Estimated by a model fitted to DFT

Within surrogate r²SCAN+rVV10, the BaWO4(001) (scheelite type)/Fe(110) interface (remark: this method failed a lab check: a work of adhesion's change between two substrates) is found to have a work of separation of 1.1 J/m².

AuBr(001) with a Ta4N5(100) overlayer was studied in surrogate r²SCAN+rVV10 (remark: this method failed a lab check: work of separation), where its work of separation equals 1.5 J/m².

Within surrogate r²SCAN+rVV10, P63/mmc AlTi4N3(0001) on R-3c InF3(0001) (remark: this method failed a lab check: work of separation) is found to have a work of separation of 4.8 J/m².

Pd(111) with a Mo3Ge(111) overlayer was studied in surrogate r²SCAN+rVV10, where its work of separation equals 4.6 J/m².

Rh(100) with a Tc(0001) overlayer was studied in surrogate r²SCAN+rVV10, where its work of separation equals 5.3 J/m².

Within surrogate r²SCAN+rVV10, Si(111) with a CaF2(110) overlayer is found to have a work of separation of 0.7 J/m².

Sr4P2O(110) with a hexagonal BN(0001) overlayer was studied in surrogate r²SCAN+rVV10, where its work of separation equals 0.3 J/m².

Within surrogate r²SCAN+rVV10, Al(111) with a TaRu(101) overlayer is found to have a work of separation of 3.6 J/m².